ML-r2SCAN+rVV10 predicts that a-Nb₂O₅–WO₃–Ta₂O₅ (29.6 mol% Nb₂O₅, 51.9 mol% WO₃, 18.5 mol% Ta₂O₅) (remark: a learned potential made the glass) has an E_form of -2.61 eV/atom.